Surrogate-model predictions

Crystal, Symmetry, System, Functional, Remark, Result
gallium(III) antimonide, -, "beryllium diffusing interstitially, q=+2", ML-estimated r2SCAN, -, migration barrier 0.42 eV
HfO2, Pca21, Si on Hf's site next to interstitial Cu, ML-estimated HSE06, -, "complex binding energy (Fermi energy at the conduction band edge, positive means attraction) -0.6 eV"
cadmium(II) telluride, -, complex formed by a lanthanum substitutional on cadmium and a tellurium vacancy defect, ML-estimated HSE06, shallow levels aren't counted, (+3/+1) charge transition level above the VBM 0.68 eV
zinc telluride, -, complex formed by a nitrogen substitutional on tellurium and an interstitial iron atom, ML-predicted HSE06, shallow levels aren't counted, (0/-1) charge transition level above the VBM 1.33 eV
wurtzite ZnO, P63mc, As on Zn's site next to Hf on Zn's site, ML-predicted HSE06, -, "complex binding energy ((As_Zn-Hf_Zn)^{+4} formed from As_Zn^{+2} + Hf_Zn^{+2}, positive means attraction) -1.59 eV"
gallium monoarsenide, -, complex formed by an aluminum substitutional on gallium and a sulfur substitutional on arsenic, estimated HSE06, -, "complex binding energy ((Al_Ga-S_As)^{+1} formed from Al_Ga^{0} + S_As^{+1}, positive means attraction) 0.07 eV"
bixbyite In2O3, Ia-3, Ge on In's site next to Y on In's site, estimated HSE06, -, "complex binding energy (neutral defects, positive means attraction) 0.08 eV"
indium gallium zinc oxide, P2/m, "complex formed by a lutetium substitutional on indium and a silicon substitutional on indium, ordered alloy", ML-estimated HSE06, -, "complex binding energy ((Lu_In-Si_In)^{+1} formed from Lu_In^{0} + Si_In^{+1}, positive means attraction) 0.18 eV"
hexagonal boron nitride, -, complex formed by boron on the nitrogen site and a molybdenum substitutional on boron, ML-estimated HSE06, -, "complex binding energy (neutral defects, positive means attraction) 3.97 eV"
monoclinic ZrO2, P21/c, P on O's site next to P on Zr's site, ML-HSE06, shallow levels aren't counted, (+4/0) charge transition level above the VBM 2.53 eV
gallium mononitride, -, complex formed by a molybdenum substitutional on gallium and an interstitial beryllium atom, estimated HSE06, shallow levels aren't counted, (+4/+3) charge transition level above the VBM 0.66 eV
diamond (carbon), -, complex formed by an interstitial copper atom and an interstitial lithium atom, estimated HSE06, shallow levels aren't counted, (+1/0) charge transition level above the VBM 2.76 eV
alpha-quartz silicon(IV) oxide, -, complex formed by an yttrium substitutional on silicon and an interstitial hydrogen atom, ML-predicted HSE06, shallow levels aren't counted, (+2/+1) charge transition level below the CBM 7.57 eV
magnesium monoxide, -, complex formed by a niobium substitutional on magnesium and a nickel substitutional on magnesium, estimated HSE06, shallow levels aren't counted, (0/-1) charge transition level above the VBM 5.48 eV
4H-SiC, P63mc, In on C's site next to interstitial C, ML-predicted HSE06, -, "complex binding energy ((In_C-C_i)^{+3} formed from In_C^{+1} + C_i^{+2}, positive means attraction) 1.61 eV"
hexagonal lanthanum(III) oxide, -, complex formed by a sodium substitutional on lanthanum and an oxygen interstitial, ML-HSE06, shallow levels aren't counted, (+1/0) charge transition level above the VBM 0.75 eV